Predictions of a model fitted to DFT for real and hypothetical materials

pure-silica zeolite A (SiO2), Al_Si defect
functional: an ML model of the study of a defect (r2SCAN, against HSE06's band edges)
remark: further charges may be stable
defect formation energy at mid-gap under the most favorable growth conditions: 0.47 eV

NaS in R-3m, V_S defect, at the chemical potential limit most favorable to the defect
functional: ML-r2SCAN+rVV10 with HSE06 band edges
remark: further charges may be stable
defect formation energy at mid-gap: 0.38 eV

Ba2MgBi2 in Cmc21, P_Bi defect, at the chemical potential limit most favorable to the defect
functional: ML-r2SCAN+rVV10 with HSE06 band edges
remark: further charges may be stable
defect formation energy at mid-gap: 0.35 eV

CsNa2SbS4 in P21/c, Sb on Cs's site, in the growth that favours it most
functional: ML-r2SCAN+rVV10 with HSE06 band edges
remark: further charges may be stable
defect formation energy at mid-gap: 1.01 eV

Rb3TaF8 in Cmmm, Zn on Rb's site, in the growth that favours it most
functional: ML-r2SCAN with HSE06 band edges
remark: further charges may be stable
defect formation energy at mid-gap: 0.59 eV

BaSnF6 in R-3, Al_Sn defect, at the chemical potential limit most favorable to the defect
functional: ML-r2SCAN with HSE06 band edges
remark: further charges may be stable
defect formation energy at mid-gap: -0.11 eV

C8H6O5Zn in Pca21, Fe on C's site, in the growth that favours it most
functional: ML-r2SCAN with HSE06 band edges
remark: further charges may be stable
defect formation energy at mid-gap: 2.60 eV

rooseveltite (BiAsO4), S_O defect, at the chemical potential limit most favorable to the defect
functional: ML-r2SCAN with HSE06 band edges
remark: further charges may be stable
defect formation energy at mid-gap: 2.27 eV